| formula | space group | case | method | E_f [eV] |
|---|---|---|---|---|
| Ti3Pt | Pm-3n | neutral Ti vacancy, Ti-rich | ML-r²SCAN | 2.37 |
| NaNiBO3 | P2_13, no. 198 | neutral point defect V(O), under oxygen-rich conditions | ML-r2SCAN+U | 5.76 |